# Estimates from a network trained on simulations for materials that may not exist

The Sr_Ti–Ti_Sr double antisite in orthorhombic Sr$_{24}$TiGe$_{7}$O$_{40}$ (space group Imm2) (charge: 0) was studied in ML-r²SCAN, where its defect formation energy E$_{form}$ of a closely spaced antisite pair equals 3.04 eV. Within ML-r²SCAN, the (10$\bar{1}$0) surface plane of hexagonal LiScO$_{2}$ (lithium scandium oxide) (space group P6$_{3}$/mmc) is found to have a VBM depth below vacuum of 5.58 eV. amorphous Zr0.6Si0.4O1.71N0.19 on InP was studied in ML-r²SCAN with hybrid band edges (remark: a learned potential made the glass; this method failed a lab check), where its ΔE$_{c}$ (Zr$_{0.6}$Si$_{0.4}$O$_{1.71}$N$_{0.19}$ relative to InP) equals 2.57 eV. Within ML-r²SCAN+rVV10, Pnma LaCrO3(100) on Pm-3m FeCo(110) (remark: this method failed a lab check) is found to have a work of separation W$_{sep}$ of 2.28 J m⁻². Within ML-r²SCAN+rVV10, the (0001) surface of Sr3Si4O12Cl2 (space group P-3) is found to have a VBM depth below vacuum of 7.74 eV. Si-site In (InSi) in orthorhombic MgSiAs$_{2}$ (magnesium silicon arsenide) (space group Pmc2$_{1}$) was studied in ML-HSE (remark: further charges may be stable), where its acceptor ionization energy (0/-) equals 0.08 eV. The (110) surface of LiLa3GaMoO8 (space group Cc) (from the bulk band edges) was studied in ML-HSE, where its VBM depth below vacuum equals 3.49 eV. Within ML-r²SCAN, the monoclinic Cs$_{3}$TlLa$_{2}$Te$_{6}$(100) surface (space group C2/c) is found to have a VBM depth below vacuum of 3.74 eV. GdSc15O24 (space group P1) was studied in ML-r²SCAN, where its m$_{e}$* equals 2.9 m_0. Interstitial H in Sc2SiTe4 (space group C2/m) was studied in ML-r²SCAN+rVV10 with HSE06 band edges (remark: further charges may be stable), where its ε(+/0) − E$_{v}$ equals 0.45 eV. Within ML-r²SCAN, Sr7H12Br2 (space group P-6) (at 300 K) is found to have a phonon thermal conductivity of the isotopically pure crystal of 4.9 W/m-K. tetragonal AgGaI$_{4}$ (space group I$\bar{4}$) was studied in ML-r²SCAN+rVV10, where its estimated band-gap energy equals 2.60 eV. a crystalline HfVN$_{2}$/a-Al$_{2}$O$_{3}$ gate stack, with 7 O/nm² at the interface was studied in ML-r²SCAN (remark: a learned potential made the glass), where its work of adhesion W$_{ad}$ for rigid separation equals 3.63 J m⁻². Within ML-r²SCAN+rVV10, cubic Gd$_{6}$CoCl$_{10}$ (space group Pm$\bar{3}$n) is found to have a hole effective mass m$_{p}$* of 2.86 m_0. Within ML-r²SCAN, an isolated Si impurity in cubic Li (metallic lithium) (space group Fd$\bar{3}$m) is found to have a solution enthalpy referenced to the pure solute element of -0.67 eV. Within ML-r²SCAN+rVV10, the S_O–O_S double antisite in hexagonal SnOS (space group P6$_{3}$mc) (charge: 0) is found to have a defect formation energy E$_{form}$ of a closely spaced antisite pair of 2.15 eV. Within ML-r²SCAN, the (011) surface plane of orthorhombic MnSi$_{2}$ (manganese disilicide) (space group Cccm) is found to have a surface energy per unit area of 1.64 J m⁻². the zirconium diselenide monolayer/nickel(111) interface was studied in ML-r²SCAN+rVV10 with HSE06 band edges (remark: this method failed a lab check), where its barrier height Φ$_{Bn}$ equals 0.30 eV. S-site Br (BrS) in orthorhombic IrS$_{2}$ (iridium disulphide) (space group Pnma) was studied in ML-r²SCAN with HSE06 band edges (remark: further charges may be stable), where its ε(+/0) − E$_{v}$ equals 1.08 eV. orthorhombic La$_{16}$Al$_{7}$Zn$_{2}$Cu$_{4}$Rh (space group Cmcm) was studied in ML-r²SCAN, where its ΔH$_{f}$ equals -0.35 eV/atom. Within ML-r²SCAN, triclinic LiTiHF$_{6}$ (space group P1) is found to have a high-frequency dielectric constant of 2.17. Li3AlGeO5 (space group Pna21) was studied in ML-HSE, where its high-frequency dielectric constant equals 2.70. Within ML-r²SCAN+rVV10, orthorhombic YRu$_{3}$B$_{2}$ (space group Cccm) is found to have a B$_{0}$ of 235 GPa. Within ML-HSE, Cd-site Tm (TmCd) in tetragonal ordered CdTe$_{0.25}$Se$_{0.5}$S$_{0.25}$ (space group I$\bar{4}$2m) (remark: further charges may be stable; 4f levels left out) is found to have an ε(+/0) − E$_{v}$ of 1.52 eV.